ZrSiS(001)/CaSb₂O₆(101̄2) was studied in ML-r2SCAN+rVV10 with HSE06 band edges (remark: this method failed a lab check), where its ΦBn equals 0.68 eV.
The (010) surface plane of YPdDyBi₂ [P2₁/m] was studied in ML-r2SCAN+rVV10, where its vacuum work function equals 3.90 eV.
Within ML-r2SCAN+rVV10, MoP(0001)/GaTe(201̄) (remark: this method failed a lab check) is found to have an interfacial work of separation of 1.91 J m⁻².
Within ML-r2SCAN with HSE06 band edges, an Er₃Si₅/GaN(0001) Schottky contact (remark: this method failed a lab check; 4f levels left out) is found to have a ΦBn of 0.65 eV.
Pnma SnS(100) on P-4m2 AlInAs2(112) [zincblende (110)] was studied in ML-r2SCAN+rVV10 (remark: this method failed a lab check), where its interfacial work of separation equals 0.35 J m⁻².
Within ML-r2SCAN+rVV10, V(110)/Si-ended Mo₅Si₃(110) (remark: this method failed a lab check) is found to have an interfacial work of separation of 4.67 J m⁻².
Within ML-r²SCAN, K₂HfWN₄ [I4̄] is found to have a mh of 1.32 m_e.
amorphous SiO₂/HfO₂ with a dipole layer of Th oxide was studied in ML-r²SCAN (remark: a learned potential made the glass; this method failed a lab check; the HfO2 is largely crystalline), where its ΔVt equals -0.413 V.